Predictions of a model fitted to DFT for known or invented materials:

We ran an ML model of a learned potential on amorphous Al<sub>2</sub>O<sub>3</sub>-GeO<sub>2</sub> (44.9 mol% Al<sub>2</sub>O<sub>3</sub>, balance GeO<sub>2</sub>) and found that its density ρ is 3.3 g/cm^3.
We ran an ML model of a learned potential on amorphous Si83Sr17 oxide and found that its density ρ is 2.6 g/cm^3.
We ran an ML model of a learned potential on amorphous Al<sub>2</sub>O<sub>3</sub>-GeO<sub>2</sub>-TiO<sub>2</sub> (39.1 mol% GeO<sub>2</sub> and 4.7 mol% TiO<sub>2</sub>, balance Al<sub>2</sub>O<sub>3</sub>) and found that its density ρ is 3.2 g/cm^3.
We ran an ML model of a learned potential on amorphous Si<sub>0.62</sub>Al<sub>0.38</sub>O<sub>1.65</sub>N<sub>0.11</sub> and found that its density ρ is 2.5 g/cm^3.
We ran an ML model of a learned potential on amorphous ScO<sub>0.95</sub>N<sub>0.37</sub> and found that its density ρ is 3.9 g/cm^3.
We ran an ML model of a learned potential on amorphous SiO<sub>2</sub>-MgO-Al<sub>2</sub>O<sub>3</sub> (23.3 mol% MgO and 5.8 mol% Al<sub>2</sub>O<sub>3</sub>, balance SiO<sub>2</sub>) and found that its density ρ is 2.4 g/cm^3.
We ran an ML model of a learned potential on amorphous SiO<sub>2</sub>-MgO-SrO-TiO<sub>2</sub> (16 mol% MgO, 14 mol% SrO and 8 mol% TiO<sub>2</sub>, balance SiO<sub>2</sub>) and found that its density ρ is 2.8 g/cm^3.
We ran an ML model of a learned potential on amorphous SrO-SiO<sub>2</sub>-MgO (39 mol% SiO<sub>2</sub> and 11 mol% MgO, balance SrO) and found that its density ρ is 3.7 g/cm^3.
We ran an ML model of a learned potential on amorphous Al<sub>2</sub>O<sub>3</sub>-SiO<sub>2</sub>-La<sub>2</sub>O<sub>3</sub> (35.9 mol% Al<sub>2</sub>O<sub>3</sub> and 4.9 mol% La<sub>2</sub>O<sub>3</sub>, balance SiO<sub>2</sub>) and found that its density ρ is 2.8 g/cm^3.
When amorphous Te<sub>69</sub>Sb<sub>17</sub>Si<sub>8</sub>S<sub>6</sub> is calculated with an ML model of a learned potential, the density ρ is 5.4 g/cm^3.
When amorphous Te<sub>76</sub>Ga<sub>24</sub> is calculated with an ML model of a learned potential, the density ρ is 5.4 g/cm^3.
When amorphous Si71Ta18Mg11 oxide is calculated with an ML model of a learned potential, the density ρ is 3.2 g/cm^3.
When amorphous Se<sub>65</sub>Sb<sub>19</sub>S<sub>9</sub>Si<sub>7</sub> is calculated with an ML model of a learned potential, the density ρ is 4.4 g/cm^3.
We ran an ML model of a learned potential on amorphous Si<sub>0.78</sub>Mg<sub>0.22</sub>O<sub>1.29</sub>N<sub>0.32</sub> and found that its density ρ is 2.5 g/cm^3.
We ran an ML model of a learned potential on amorphous Si<sub>0.7</sub>Ta<sub>0.2</sub>Al<sub>0.1</sub>O<sub>1.87</sub>N<sub>0.12</sub> and found that its density ρ is 3.3 g/cm^3.
We ran an ML model of a learned potential on amorphous Ge<sub>42</sub>Se<sub>38</sub>Te<sub>8</sub>Si<sub>7</sub>Sb<sub>5</sub> and found that its density ρ is 4.6 g/cm^3.
When amorphous Si<sub>0.73</sub>Al<sub>0.27</sub>O<sub>0.99</sub>N<sub>0.58</sub> is calculated with an ML model of a learned potential, the density ρ is 2.7 g/cm^3.
We ran an ML model of a learned potential on amorphous S<sub>56</sub>Si<sub>36</sub>Ga<sub>8</sub> and found that its density ρ is 2.1 g/cm^3.
We ran an ML model of a learned potential on amorphous Se15Si14Te71 and found that its density ρ is 4.9 g/cm^3.
When amorphous Se<sub>41</sub>Ge<sub>36</sub>Si<sub>23</sub> is calculated with an ML model of a learned potential, the density ρ is 4.0 g/cm^3.
We ran an ML model of a learned potential on amorphous Sc<sub>2</sub>O<sub>3</sub>/TiO<sub>2</sub>-doped SiO<sub>2</sub> (12.4 mol% Sc<sub>2</sub>O<sub>3</sub> and 3.4 mol% TiO<sub>2</sub>) and found that its density ρ is 2.4 g/cm^3.
We ran an ML model of a learned potential on amorphous Sb73Y18Al9 oxynitride with 9% N and found that its density ρ is 4.9 g/cm^3.
We ran an ML model of a learned potential on amorphous Ge24Si9Se49S18 and found that its density ρ is 3.4 g/cm^3.
We ran an ML model of a learned potential on amorphous HfO<sub>2</sub>-SiO<sub>2</sub>-La<sub>2</sub>O<sub>3</sub>-Al<sub>2</sub>O<sub>3</sub> (35.7 mol% SiO<sub>2</sub>, 14.6 mol% La<sub>2</sub>O<sub>3</sub> and 12.7 mol% Al<sub>2</sub>O<sub>3</sub>, balance HfO<sub>2</sub>) and found that its density ρ is 4.8 g/cm^3.